# Machine-learning estimates (not calculations)

We ran ML-r2SCAN on Cu3Cd2Al (P4132) and found that its ρ(300 K) is 11.7 micro-ohm cm.

When MnCo2As (#63) is calculated with ML-r2SCAN, the ρ(300 K) is 27.0 micro-ohm cm.

When Sc2In (#190) is calculated with ML-r2SCAN, the ρ(300 K) is 79 micro-ohm cm.

We ran ML-r2SCAN on TiRh2B2C (#139) and found that its ρ(300 K) is 20.1 micro-ohm cm.

We ran ML-r2SCAN on Be2Al12Si2As18Ru25 (#88) and found that its ρ(300 K) is 31.2 micro-ohm cm.

When PdGeAl3 (#63) is calculated with ML-PBEsol, the ρ(300 K) is 17.3 micro-ohm cm.

When Sr2Pd3Bi4 (I4/mmm) is calculated with ML-PBEsol, the ρ(300 K) is 63 micro-ohm cm.

We ran ML-r2SCAN on Ru4TeO (Pnc2) and found that its ρ(300 K) is 45.3 micro-ohm cm.

When Ca2SbTe2 (#194) is calculated with ML-r2SCAN, the ρ(300 K) is 55 micro-ohm cm.

We ran ML-PBEsol with spin–orbit coupling on Hf3B2N (#164) and found that its ρ(300 K) is 23.7 micro-ohm cm.

When Ta3NbMn8 (#156) is calculated with ML-r2SCAN, the ρ(300 K) is 124 micro-ohm cm.

We ran ML-r2SCAN on Ba2Sr3Ca4La3O12 (P2/m) and found that its ρ(300 K) is 38.4 micro-ohm cm.

When Ba2Ag3ZnSn4 (P-4m2) is calculated with ML-r2SCAN, the ρ(300 K) is 24.7 micro-ohm cm.

When Hf2Mn (#164) is calculated with ML-r2SCAN, the ρ(300 K) is 81 micro-ohm cm.

We ran ML-PBEsol on CuNiSe2 (P-3m1) and found that its ρ(300 K) is 26.5 micro-ohm cm.

We ran ML-r2SCAN on Cu2HfAl (Fm-3m) and found that its ρ(300 K) is 12.5 micro-ohm cm.

When Co2Ni9Pd9 (Imm2) is calculated with ML-PBEsol, the ρ(300 K) is 4.03 micro-ohm cm.

We ran ML-r2SCAN on Sc3NbN4 (#12) and found that its ρ(300 K) is 24.8 micro-ohm cm.

When Ge4Pt2P (#227) is calculated with ML-PBEsol, the ρ(300 K) is 53 micro-ohm cm.

We ran ML-r2SCAN on CsPt10As3 (Amm2) and found that its ρ(300 K) is 47 micro-ohm cm.

When CuSb2S4 (#227) is calculated with ML-r2SCAN, the ρ(300 K) is 109 micro-ohm cm.

We ran ML-r2SCAN on Dy2InRh2 (P4/mbm) and found that its ρ(300 K) is 52 micro-ohm cm.

We ran ML-r2SCAN on Sr2CaZnN (#123) and found that its ρ(300 K) is 47 micro-ohm cm.

We ran ML-r2SCAN on Ni6GeSe2 (I4mm) and found that its ρ(300 K) is 37.7 micro-ohm cm.